A fitted model's guesses for known or invented materials (not simulated directly):

formula  space group  method  ρλ product along the least favorable axis [×10⁻¹⁶ Ω m²]
tetragonal Pd9ScZn2  P4/mmm, #123  ML-r2SCAN  13.6
orthorhombic Ag5GaSc6  Cmmm, #65  ML-r2SCAN  16.5
monoclinic O9ScW3  C2/m, #12  ML-r²SCAN+U  153
tetragonal AlNi12Zn3  P4/mmm, #123  ML-r2SCAN  13.2